Values estimated by a neural network for materials that may not exist:

* Ba₄CeO₄(001) surface (I4/m, #87): ML-DFT (r2SCAN) surface energy per unit area 0.30 J/m^2
* Hf₂GaIr(001) surface (P2₁/c, #14): ML-DFT (r2SCAN) surface energy per unit area 1.94 J/m^2
* Rb₂CdZn₄As₄(111) surface (Cmcm, #63): ML-DFT (r2SCAN) surface energy per unit area 0.41 J/m^2
* Ag₂CuSeO₃F₄(021) surface (P1, #1): ML-DFT (r2SCAN) surface energy per unit area 0.29 J/m^2
* Ga₃Au₅In(001) surface (Imma, #74): ML-DFT (r2SCAN) surface energy per unit area 0.69 J/m^2
* Ta10Ti5FeW2C15 (P-3m1), (01-14) surface: ML-DFT (r2SCAN) surface energy per unit area 1.92 J/m^2
* TiTc₂N₃(01-12) surface (R-3m, #166): ML-DFT (r2SCAN) surface energy per unit area 1.69 J/m^2
* Sc₆Ir₂Al(010) surface (P1, #1): ML-DFT (r2SCAN) surface energy per unit area 1.36 J/m^2